Surrogate-model predictions for real and hypothetical materials (not simulated directly).

Within ML-r²SCAN+rVV10, amorphous Ga39Zn31Sn22In8 oxide (remark: a learned potential made the glass) is found to have a Young's modulus of 112 GPa. Bi1 Ga1 O6 Se1 (P-31c) was studied in ML-r²SCAN+U and HSE06, where its electronic permittivity equals 4.67. glassy Ge34Si9Se57 was studied in ML-r²SCAN+D3 (remark: a learned potential made the glass), where its formation energy equals -0.21 eV/atom. Within ML-HSE06, a Zn-on-Cs antisite defect in hexagonal CsZnBr3 (P6_3/mmc, No. 194) (remark: further charges may be stable) is found to have a transition level above valence band (+1/0) of 2.44 eV.